Output of a DFT surrogate (not calculations).

At the ML-r2SCAN level, AuIrSiSn (P4/nmm, No. 129) shows a highest plasma frequency of 5.71 eV.

At the ML-r2SCAN level, CaRh2Ga2 (I4/mmm, No. 139) shows a highest plasma frequency of 3.52 eV.